monoclinic MgWO4(110) grown on orthorhombic Ag2O3(110) was studied in ML-r²SCAN+rVV10 with HSE06 band edges, where its valence band offset (film relative to the substrate) equals -0.49 eV. Within ML-r²SCAN+rVV10 with HSE06 band edges, TiO2(112) [I41/amd] grown on rhombohedral InBO3(10-14) is found to have a valence band offset (film relative to the substrate) of 0.07 eV. Within ML-r²SCAN+rVV10 with HSE06 band edges, I-42d MgGeAs2(110) on Cmcm KCuO2(010) is found to have a valence band offset (film relative to the substrate) of 0.24 eV. Within ML-r²SCAN+rVV10 with HSE06 band edges, hexagonal NaO(0001) grown on tetragonal MnO2(100) is found to have a valence band offset (film relative to the substrate) of 0.43 eV.